{"compound": "Sn0.09375Ge0.90625/Ge0.8125Si0.1875 heterojunction on Si0.5Ge0.5(110)", "method": "ML-HSE06 + spin-orbit coupling", "remark": "this method failed a lab check", "valence band step from Si0.1875Ge0.8125 to Ge0.90625Sn0.09375 [eV]": 0.42}
{"compound": "a-Ga0.28Sb0.15O0.57", "method": "ML-r2SCAN+rVV10", "remark": "a learned potential made the glass", "Young's modulus [GPa]": 81}
{"compound": "Ba6Mn6Al2Zn5S23", "space_group": "P3, #143", "system": "(10-10) slab", "method": "ML-r2SCAN", "H adsorption energy (r2SCAN) [eV]": -0.39}
{"compound": "SnW5O12", "space_group": "P-31m, #162", "method": "ML-r2SCAN", "bulk modulus B_0 [GPa]": 111}
{"compound": "IrGe(001) grown on silicon carbide (100) [F-43m], coincidence cell 2", "method": "ML-r2SCAN+rVV10", "remark": "this method failed a lab check", "W_sep [J/m^2]": 4.04}
{"compound": "Ca2MnGaPt3O11", "space_group": "Fmm2, #42", "method": "ML-HSE06", "estimated energy band gap [eV]": 2.44}
{"compound": "Zn0.25Cd0.5Mg0.25Se/indium arsenide heterojunction on Hg0.4375Zn0.5625Te(001)", "method": "ML-HSE06 + spin-orbit coupling", "remark": "this method failed a lab check", "conduction band step from Zn0.25Cd0.5Mg0.25Se to InAs [eV]": -0.70}
{"compound": "Cs2Mn2Ca2S", "space_group": "I4/mmm, #139", "method": "ML-r2SCAN+rVV10", "estimated energy band gap [eV]": 0.00}